{"compound": "GeTi(SO4)3", "space_group": "R3c", "method": "ML-r2SCAN+U and HSE06", "static dielectric constant": 13.0}
{"compound": "crystalline Zr3TiN4–a-Al2O3 interface, interfacial oxygen 2 nm⁻²", "method": "ML-r2SCAN", "remark": "a learned potential made the glass; this method failed a lab check", "effective work function [eV]": 3.95}
{"compound": "K3La2ThS6", "space_group": "C2/m", "method": "ML-r2SCAN+rVV10", "predicted band gap [eV]": 0.00}
{"compound": "amorphous La54Te46 oxide", "method": "ML-r2SCAN+rVV10", "remark": "a learned potential made the glass", "Young's modulus [GPa]": 51.3}
{"compound": "amorphous SiO2/HfO2 with an oxide layer of 50% Ga and 50% Ge", "method": "ML-r2SCAN", "remark": "a learned potential made the glass; this method failed a lab check; the HfO2 is largely crystalline", "threshold shift [V]": 0.069}
{"compound": "LaY3O6", "space_group": "P21/c", "method": "ML-r2SCAN", "formation energy [eV/atom]": -3.77}
{"compound": "R-3m RbYS2(10-14) on Cmc21 BaMgF4(010), fit 2", "method": "ML-r2SCAN+rVV10", "remark": "this method failed a lab check", "work of separation [J/m²]": 0.56}
{"compound": "1L α-In2Se3 (octahedral In down) supported on Ru(0001)", "method": "ML-r2SCAN+rVV10", "unrelaxed work of separation [J/m²]": 2.13}
{"compound": "amorphous SiO2/HfO2 stack with an oxide layer whose cations are 75% gadolinium and 25% rubidium", "method": "ML-r2SCAN", "remark": "a learned potential made the glass; this method failed a lab check; the HfO2 is largely crystalline", "threshold shift [V]": -0.857}
{"compound": "Se0.57Te0.22Sb0.11Ga0.1 glass", "method": "ML-HSE06", "remark": "a learned potential made the glass", "predicted gap without tail states [eV]": 1.44}
{"compound": "La0.86Hf0.14Ox glass", "method": "ML-r2SCAN+rVV10", "remark": "a learned potential made the glass", "Young's modulus [GPa]": 84}
{"compound": "Hf5Sn3 on AlN(10-10)", "method": "ML-r2SCAN", "interface energy [J/m²]": 1.83}
{"compound": "BaY2O4", "space_group": "Fd-3m", "method": "ML-r2SCAN", "mean lattice thermal conductivity with one isotope of each element at 300 K by the Boltzmann equation in r2SCAN [W/(m K)]": 8.9}
{"compound": "Y8BiSc7O24", "space_group": "P-1", "method": "ML-r2SCAN", "electron effective mass [m_e]": 3.3}
{"compound": "Be2Zn2Te3Se", "space_group": "Pnna", "method": "ML-r2SCAN", "formation energy [eV/atom]": -0.57}
{"compound": "Mg-doped Ni at 750 K", "method": "ML-r2SCAN", "free energy of segregation to grain boundaries [eV]": -0.55}
{"compound": "P-1 Nb2Se9(001) grown on P6_3/mmc WSe2(0001)", "method": "ML-r2SCAN+rVV10 with HSE06 band edges", "valence offset (film less substrate) [eV]": -0.61}
{"compound": "Si0.46B0.45Ge0.09O1.78 glass", "method": "ML-r2SCAN+rVV10", "remark": "a learned potential made the glass", "Young's modulus [GPa]": 40.8}
{"compound": "dibarium germanate", "space_group": "C222_1", "method": "ML-r2SCAN0", "static dielectric constant": 15.2}
{"compound": "HfAl3 on GaSb(100)", "method": "ML-r2SCAN", "interface energy [J/m²]": 1.09}
{"compound": "C2/m HgCdO2(100) grown on P2_1/c LaTaO4(001), fit 2", "method": "ML-r2SCAN+rVV10 with HSE06 band edges", "valence offset (film less substrate) [eV]": 0.50}
{"compound": "Ti3FePd2", "space_group": "P4/mmm", "method": "ML-r2SCAN", "bulk modulus [GPa]": 153}
{"compound": "Zn0.1875Mg0.8125Se0.375Te0.625–HgxCd1−xSe (x = 0.1875) heterointerface, pseudomorphic on In0.125Al0.875Sb(001)", "method": "ML-HSE06 + spin-orbit coupling", "remark": "this method failed a lab check", "electron barrier from the first layer into the second [eV]": -1.53}
{"compound": "HfNbO4", "space_group": "C2/m", "method": "ML-r2SCAN+U and HSE06", "static dielectric constant": 15.8}
{"compound": "SiGe2S2O4", "space_group": "R-3", "method": "ML-r2SCAN", "hole mass [m_e]": 4.0}
{"compound": "crystalline MoAlN2–a-HfSiO4 interface, interfacial oxygen 2 nm⁻²", "method": "ML-r2SCAN", "remark": "a learned potential made the glass", "unrelaxed work of separation [J/m²]": 2.55}
{"compound": "P-4m2 InGaSb2(100) [zincblende (110)] grown on Fd-3m Si(100), fit 2", "method": "ML-r2SCAN+rVV10 with HSE06 band edges", "valence offset (film less substrate) [eV]": 0.35}
{"compound": "ZrFeAs", "space_group": "Pnma", "method": "ML-r2SCAN", "plasma frequency [eV]": 1.82}
{"compound": "Ac2BiO2", "space_group": "Cmcm", "system": "(130) surface", "method": "ML-r2SCAN+rVV10", "work function [eV]": 2.99}
{"compound": "Fm-3m PbS(110) on P4/nmm SrTiN2(001)", "method": "ML-r2SCAN+rVV10 with HSE06 band edges", "valence offset (film less substrate) [eV]": 0.11}
{"compound": "La2ScGa2", "space_group": "C2/m", "method": "ML-r2SCAN", "plasma frequency [eV]": 1.66}
{"compound": "Be5Zn3Cd2S10", "space_group": "Pmc2_1", "system": "antisite S on the Zn sublattice (SZn)", "method": "ML-HSE06", "remark": "further charges may be stable", "transition level above valence band (+1/0) [eV]": 0.76}